Machine-learning estimates, not calculations

Ti(0001)/ZrW₂(111) stack
functional: ML-predicted r2SCAN+rVV10
ideal work of separation (W_sep): 5.65 J m⁻²

Al(001) on SrSnO3(001) (orthorhombic perovskite structure)
functional: ML-predicted r2SCAN+rVV10
remark: this method failed a lab check: a work of adhesion's change between two substrates
separation work: 2.47 J m⁻²

PtS(110)/SrCO₃(001) stack
functional: ML-predicted r2SCAN+rVV10
ideal work of separation (W_sep): 1.09 J m⁻²

Pm-3n Mo3Ga(111) on P-62m CaAgAs(0001)
functional: ML-predicted r2SCAN+rVV10
remark: this method failed a lab check: work of separation
ideal work of separation (W_sep): 1.93 J m⁻²

Sn₂S₃(001)/Sr₂NBr(101̄4) stack
functional: ML-predicted r2SCAN+rVV10
ideal work of separation (W_sep): 0.73 J m⁻²

Cd(101̄0)/NaMgF₃(001) stack
functional: ML-predicted r2SCAN+rVV10
remark: this method failed a lab check: work of separation
ideal work of separation (W_sep): 0.34 J m⁻²

CaZnF₄(101)/HgCdO₂(111̄) stack
functional: ML-predicted r2SCAN+rVV10
ideal work of separation (W_sep): 0.83 J m⁻²

LaGa₂(0001)/hexagonal BN(0001) stack
functional: ML-predicted r2SCAN+rVV10
remark: this method failed a lab check: work of separation
ideal work of separation (W_sep): 0.61 J m⁻²

ThTe(110)/Nb₃S₄(101̄0) stack
functional: ML-predicted r2SCAN+rVV10
ideal work of separation (W_sep): 1.66 J m⁻²

Ga(100)/SnSb₂Te₄(0001) stack
functional: ML-predicted r2SCAN+rVV10
remark: this method failed a lab check: work of separation
ideal work of separation (W_sep): 0.49 J m⁻²

YB₂(112̄0)/As₂Te₃(001) stack
functional: ML-predicted r2SCAN+rVV10
remark: this method failed a lab check: work of separation
ideal work of separation (W_sep): 2.06 J m⁻²

Th(100)/HfSi₂(001) stack
functional: ML-predicted r2SCAN+rVV10
ideal work of separation (W_sep): 2.75 J m⁻²

Co₂MnGa(110)/FePd(101) stack
functional: ML-predicted r2SCAN+rVV10
ideal work of separation (W_sep): 3.93 J m⁻²

Sm₂O₂Te(103)/InP(110) stack
functional: ML-predicted r2SCAN+rVV10
ideal work of separation (W_sep): 0.72 J m⁻²

LuPd(100)/BaTiSi₃O₉(0001) stack
functional: ML-predicted r2SCAN+rVV10
remark: this method failed a lab check: work of separation
ideal work of separation (W_sep): 2.13 J m⁻²

Fm-3m Th(111) on P63/mmc Ti(10-11)
functional: ML-predicted r2SCAN+rVV10
ideal work of separation (W_sep): 2.88 J m⁻²